Estimates, from a fitted model

# ML-estimated bulk modulus B [gigapascals]; ML-estimated Young's modulus [gigapascals]
CeMg6Si4 = 62 110
B1 Na1 O8 Se3 = 29 46.9
BaB12 (barium boride) = 180 401
CeB2 (cerium boride) = 140 264
As2 Fe2 Se1 = 90 159
As1 P1 Se4 = 17 25.6
Hf-Cu-Sn compound HfCu0.8Sn1.2 = 110 146
Ba3 Ge1 N4 Zn1 = 75 86
RbCdI3 = 15 18.3
Hf4N = 150 205
nickel stannate = 190 217
P4Si24 = 90 151
Ba2SnC (barium tin carbide) = 31 40.0
PrFe8.04Ga3.96 = 120 159
Tm0.75Y0.25H1.92 = 90 145
Ta0.9Zr0.1C0.994 (tantalum zirconium carbide) = 330 514
YPt4Si (yttrium platinum silicide) = 190 199
CsCO0.25S0.75N = 14 12.9
Fe-V compound FeV2 = 200 247
Ti2ZnH = 110 157
Nb2Ga2C = 170 233
B2 Ru2 Tm1 = 190 187
Sn0.6Hf0.4O2 (tin hafnium oxide) = 210 272
Co0.96Cu0.04F2 (cobalt copper fluoride) = 100 92